Estimates for ideal, clean interfaces

Task: estimate the estimated r²SCAN+rVV10 result for P21/c Co2Al9(101) on I41/amd Sn(110).
Answer: work of separation W_sep 2.02 J/m2

Task: estimate the estimated r²SCAN+rVV10 result for P-6m2 NbN(10-11) on Fm-3m ThSe(100).
Answer: work of separation W_sep 2.04 J/m2